monolayer TiS3 on Nb2CS2 by ML-r2SCAN+rVV10 with HSE06 band edges (remark: this method failed a lab check) → Schottky barrier to the conduction band 0.84 eV
hafnium (0001) contact to 1L-α-In$_{2}$Se$_{3}$ (tetrahedral indium down) by ML-r2SCAN+rVV10 with HSE06 band edges (remark: this method failed a lab check) → Schottky barrier to the conduction band 0.55 eV
monolayer WSe2 on Ru(11-20) by ML-r2SCAN+rVV10 with HSE06 band edges (remark: this method failed a lab check) → Schottky barrier to the conduction band 0.87 eV
zirconium silicon selenide contact to 1L-BiOCl by ML-r2SCAN+rVV10 with HSE06 band edges (remark: this method failed a lab check) → Schottky barrier to the conduction band 0.22 eV
palladium (100) contact to 1L-MoSi$_{2}$N$_{4}$ by ML-r2SCAN+rVV10 with HSE06 band edges (remark: this method failed a lab check) → Schottky barrier to the conduction band 0.50 eV
Td-MoTe$_{2}$ contact to 1L-PtS$_{2}$ by ML-r2SCAN+rVV10 with HSE06 band edges (remark: this method failed a lab check) → Schottky barrier to the conduction band 0.71 eV
Ti$_{3}$C$_{2}$Cl$_{2}$ contact to 1L-WSSe (Se side down) by ML-r2SCAN+rVV10 with HSE06 band edges (remark: this method failed a lab check) → Schottky barrier to the conduction band 1.35 eV
aluminum (100) contact to 1L-PtSe$_{2}$ by ML-r2SCAN+rVV10 with HSE06 band edges (remark: this method failed a lab check) → Schottky barrier to the conduction band 0.94 eV
Cu$_{3}$Au (111) contact to 1L-MoSe$_{2}$ by ML-r2SCAN+rVV10 with HSE06 band edges (remark: this method failed a lab check) → Schottky barrier to the conduction band 0.63 eV
monolayer SnS on TaN(110) by ML-r2SCAN+rVV10 with HSE06 band edges (remark: this method failed a lab check) → Schottky barrier to the conduction band 1.06 eV
Ti$_{2}$CCl$_{2}$ contact to 1L-Sb$_{2}$Te$_{3}$ by ML-r2SCAN+rVV10 with HSE06 band edges (remark: this method failed a lab check) → Schottky barrier to the conduction band 0.23 eV
monolayer SnS2 on CuZn(110) by ML-r2SCAN+rVV10 with HSE06 band edges (remark: this method failed a lab check) → Schottky barrier to the conduction band 0.66 eV
1T-TaSe$_{2}$ contact to 1L-HfSe$_{2}$ by ML-r2SCAN+rVV10 with HSE06 band edges (remark: this method failed a lab check) → Schottky barrier to the conduction band 0.32 eV
HfSiS contact to 1L-MoSSe (S side down) by ML-r2SCAN+rVV10 with HSE06 band edges (remark: this method failed a lab check) → Schottky barrier to the conduction band 0.48 eV
ruthenium dioxide (110) contact to 1L-MoSi$_{2}$N$_{4}$ by ML-r2SCAN+rVV10 with HSE06 band edges (remark: this method failed a lab check) → Schottky barrier to the conduction band 1.49 eV
thallium (0001) contact to 1L-Bi$_{2}$Se$_{3}$ by ML-r2SCAN+rVV10 with HSE06 band edges (remark: this method failed a lab check) → Schottky barrier to the conduction band -0.89 eV
niobium (110) contact to 1L-Bi$_{2}$Se$_{3}$ by ML-r2SCAN+rVV10 with HSE06 band edges (remark: this method failed a lab check) → Schottky barrier to the conduction band -0.42 eV
tantalum diselenide contact to 1L-PtSe$_{2}$ by ML-r2SCAN+rVV10 with HSE06 band edges (remark: this method failed a lab check) → Schottky barrier to the conduction band 1.29 eV
zirconium silicon selenide contact to 1L-PtS$_{2}$ by ML-r2SCAN+rVV10 with HSE06 band edges (remark: this method failed a lab check) → Schottky barrier to the conduction band 0.79 eV
zirconium nitride (100) contact to 1L-MoS$_{2}$ by ML-r2SCAN+rVV10 with HSE06 band edges (remark: this method failed a lab check) → Schottky barrier to the conduction band 0.23 eV
cadmium (10$\bar{1}$0) contact to 1L-PtTe$_{2}$ by ML-r2SCAN+rVV10 with HSE06 band edges (remark: this method failed a lab check) → Schottky barrier to the conduction band 0.66 eV
monolayer BiOCl on Pb(110) by ML-r2SCAN+rVV10 with HSE06 band edges (remark: this method failed a lab check) → Schottky barrier to the conduction band -0.34 eV
vanadium nitride (100) contact to 1L-GaTe by ML-r2SCAN+rVV10 with HSE06 band edges (remark: this method failed a lab check) → Schottky barrier to the conduction band 0.41 eV
monolayer PbI2 on Mo(100) by ML-r2SCAN+rVV10 with HSE06 band edges (remark: this method failed a lab check) → Schottky barrier to the conduction band 1.17 eV
ruthenium aluminide (110) contact to 1L-InSe by ML-r2SCAN+rVV10 with HSE06 band edges (remark: this method failed a lab check) → Schottky barrier to the conduction band 0.84 eV
monolayer PbI2 on ZrN(100) by ML-r2SCAN+rVV10 with HSE06 band edges (remark: this method failed a lab check) → Schottky barrier to the conduction band 0.45 eV
dicalcium nitride contact to 1L-WSSe (S side down) by ML-r2SCAN+rVV10 with HSE06 band edges (remark: this method failed a lab check) → Schottky barrier to the conduction band 0.49 eV
vanadium nitride (100) contact to 1L-WS$_{2}$ by ML-r2SCAN+rVV10 with HSE06 band edges (remark: this method failed a lab check) → Schottky barrier to the conduction band 0.30 eV
monolayer GaSe on Sb(01-12) by ML-r2SCAN+rVV10 with HSE06 band edges (remark: this method failed a lab check) → Schottky barrier to the conduction band 0.86 eV
ruthenium (0001) contact to 1L-α-In$_{2}$Se$_{3}$ (tetrahedral indium down) by ML-r2SCAN+rVV10 with HSE06 band edges (remark: this method failed a lab check) → Schottky barrier to the conduction band 0.15 eV
palladium ditelluride contact to 1L-PtTe$_{2}$ by ML-r2SCAN+rVV10 with HSE06 band edges (remark: this method failed a lab check) → Schottky barrier to the conduction band 0.67 eV